Estimated by a model fitted to DFT

1. LaAlO3, W on interstitial sites [0], rhombohedral: ML-r2SCAN activation energy for migration 1.51 eV
2. SiC, Ba on the C site paired with a C vacancy in charge state +2, 3C: ML-estimated r2SCAN migration energy 5.93 eV